Properties predicted by machine learning for real and hypothetical materials

## glassy (B$_2$O$_3$)$_{0.553}$(Al$_2$O$_3$)$_{0.202}$(ZrO$_2$)$_{0.246}$
ML-r2SCAN with HSE06's shift results
remark: a learned potential made the glass; this method failed a lab check
predicted optical band gap E$_g$ from the Tauc plot: 5.9 eV

## Ba$_2$V$_3$P$_3$O$_{16}$ in P$\bar{1}$
ML-HSE results
predicted bandgap energy: 2.9 eV

## ErScAsP in Fm$\bar{3}$m
ML-GGA-PBEsol results
remark: 4f levels left out
predicted bandgap energy: 0.0 eV

## Ba$_3$CaPb$_2$O$_6$ in P$\bar{3}$m1
ML-r²SCAN results
K$_0$: 58 GPa

## bismuth oxyfluoride(100) surface in P2$_1$/c
ML-r2SCAN+rVV10 results
ionization potential: 6.7 eV

## Ta in Au at 450 K
ML-r²SCAN results
ΔG$_{seg}$ at grain boundaries: -0.2 eV

## Mg$_2$Hg$_5$O$_5$F$_2$ in Cmcm, at 300 K
ML-r²SCAN results
isotopically pure κ$_{ph}$: 2.0 W m-1 K-1

## Rh2BiAs3 in P-4m2
ML-r2SCAN, from the Fermi surface results
average Drude plasma frequency: 3.1 eV

## PrRh3N in P-6m2
ML-r²SCAN results
ρ(300 K): 34 uOhm cm

## Gd$_3$HoO$_6$ in Ia$\bar{3}$
ML-r2SCAN, quasi-harmonic to first order results
average linear CTE at 300 K (r2SCAN): 7 ppm/°C

## PtPb on amorphous HfO2
ML-r²SCAN results
remark: a learned potential made the glass; this method failed a lab check
WF_eff: 4.3 eV

## Sr$_2$Sb$_2$O$_2$Te$_3$ in C2/m
ML-r2SCAN and r2SCAN+rVV10 results
static dielectric constant ε$_0$: 84